These calculated values have been blurred a little, so none is exact

* HfO2, Ta interstitial in the +2 charge state, polar orthorhombic, unpaired electrons: 1: approximate HSE06 (remark: r2SCAN's barrier changed by +0.33 eV from the smaller supercell to the larger, so it may not be converged in the cell's size) energy barrier for diffusion (excluding formation) (along [0 0 1]) 1.85 eV
* CdTe (F-43m), +2 state of Si_i, zinc-blende: approximate r2SCAN diffusion barrier (in all three dimensions) 0.54 eV
* zinc-blende InP, Ga_In bound to a nearest-neighbour In vacancy with charge -3: approximate r2SCAN activation energy for migration (in all three dimensions) 2.03 eV
* β-Ga2O3, +3 state of interstitially diffusing Fe, unpaired electrons: 5: approximate r2SCAN activation energy for migration (along [0 1 0]) 0.79 eV
* Y2O3 (Ia-3), iron migration by the interstitial mechanism, bixbyite, charge +3, unpaired electrons: 5: approximate r2SCAN activation energy for migration (in all three dimensions) 1.43 eV
* AlN (P63mc), -3 state of La_Al with a neighbouring V_Al, wurtzite: approximate r2SCAN migration barrier (within the (0 0 1) plane) 3.05 eV
* wurtzite ZnO, S_O with a neighbouring V_O with charge 0: approximate HSE06 (remark: In r2SCAN, at the highest saddle, a mostly filled level lies 0.18 eV above the host's conduction edge, so with that method's gap the defect may not hold this charge there) migration barrier (within the (0 0 1) plane) 2.97 eV
* CaF2 (Fm-3m), migration of interstitial H, fluorite-type, charge +1: approximate r2SCAN rate-limiting migration barrier (in all three dimensions) 0.64 eV
* GaP, interstitially diffusing As with charge -1, zinc-blende: approximate HSE06 migration enthalpy (in all three dimensions) 1.65 eV
* Al2O3 (R-3c), interstitial bromine diffusion, corundum, charge -1: approximate r2SCAN migration barrier (in all three dimensions) 1.66 eV
* SnO2, +2 state of interstitially diffusing Mn, rutile, unpaired electrons: 5: approximate r2SCAN migration energy (along [0 0 1]) 0.7 eV
* 3C-SiC, N(i) with charge 0, unpaired electrons: 1: approximate HSE06 migration energy (in all three dimensions) 2.2 eV
* rock-salt MgO, Fe(i) in charge state 0, unpaired electrons: 2: approximate r2SCAN energy barrier for diffusion (excluding formation) (in all three dimensions) 0.27 eV
* HfSiO4 (I41/amd), He_i^0, zircon-type: approximate r2SCAN diffusion barrier (along [0 0 1]) 0.04 eV
* bulk 2H-MoS2, interstitial Hf atom with charge 0: approximate r2SCAN (remark: In r2SCAN a form with the displaced host atom further from the guest, or the host further rearranged, lies up to 0.3 eV below the lowest compact form; If the spin changes on the way, to 2 unpaired electrons, the barrier in r2SCAN could be as low as 1.14 eV) activation energy for migration (within the (0 0 1) plane) 1.97 eV
* La2O3 (P-3m1), interstitial Ge diffusion, hexagonal, charge +4: approximate r2SCAN (remark: The lowest form's or the saddle's largest moves, in the smaller cell and then in HSE06, add up to over 0.8 Å, so HSE06's value is less sure) kinetic barrier to long-range diffusion (within the (0 0 1) plane) 1.29 eV